Ag2ZnSnS4 [I-4], Mn on Sn's site, in the growth that favours it most
functional: ML-r2SCAN with HSE06 band edges
remark: further charges may be stable
defect formation energy E^f for a mid-gap Fermi level: 0.80 eV

Mg2GaSbN4 [Pmn21], Ta-on-Ga substitution (Ta_Ga)
functional: an ML model of the study of a defect (r2SCAN, against HSE06's band edges)
remark: further charges may be stable
E_form (mid-gap Fermi level, growth conditions favoring the defect): 1.00 eV

Ca2Hg6O13 (100) [P21/c]
functional: ML-r2SCAN
ionisation energy: 5.84 eV

RuAl(110) on Ti-ended Ti2GaC(0001) (211 MAX structure)
functional: ML-r2SCAN+rVV10
remark: this method failed a lab check
interfacial work of separation: 5.09 J/m^2